Surrogate-model predictions

NbPd₃(001)/Nb₃Sn(110) interface / estimated r²SCAN+rVV10 / work of separation 4.6 J m⁻²
Pd₇Se₄(010)/CaMg₂N₂(101̄1) interface / estimated r²SCAN+rVV10 (remark: this method failed a lab check: work of separation) / work of separation 1.6 J m⁻²
Pd₂Ge(101̄0)/PaIr₃(111) interface / estimated r²SCAN+rVV10 / work of separation 3.5 J m⁻²
VB₂(101̄2)/PdCu₃(100) interface / estimated r²SCAN+rVV10 / work of separation 3.7 J m⁻²
CoSi₂(111)/TaB₂(0001) interface / estimated r²SCAN+rVV10 / work of separation 4.2 J m⁻²
α-W(111)/In₆S₇(001) interface / estimated r²SCAN+rVV10 (remark: this method failed a lab check: work of separation) / work of separation 2.6 J m⁻²
β-Co(100)/NaLuS₂(101̄4) interface / estimated r²SCAN+rVV10 (remark: this method failed a lab check: work of separation) / work of separation 1.3 J m⁻²
Hf₂Si(211)/KSmS₂(0001) interface / estimated r²SCAN+rVV10 (remark: this method failed a lab check: work of separation) / work of separation 0.3 J m⁻²
Zr₃Te(110)/Cr₃C₂(001) interface / estimated r²SCAN+rVV10 / work of separation 4.3 J m⁻²
I4/mcm Mo5Ge3(100) on I-42d SiO2(110) / estimated r²SCAN+rVV10 (remark: this method failed a lab check: work of separation) / work of separation 1.8 J m⁻²
P-3m1 CaO2H2(0001) on P42/m La2Pd2O5(110) / estimated r²SCAN+rVV10 / work of separation 1 J m⁻²
PtSi(100)/ThNi₂(101̄0) interface / estimated r²SCAN+rVV10 / work of separation 4.3 J m⁻²
A15 W(110)/PdGe(111) interface / estimated r²SCAN+rVV10 / work of separation 3.9 J m⁻²
Cmcm ScGe2(010) on C2/c Cu6Sn5(001) / estimated r²SCAN+rVV10 / work of separation 2 J m⁻²
Pd₃S(001)/TiAl₃(112) interface / estimated r²SCAN+rVV10 / work of separation 3.1 J m⁻²
ThP(100)/GaAs(100) interface / estimated r²SCAN+rVV10 (remark: this method failed a lab check: work of separation) / work of separation 1.6 J m⁻²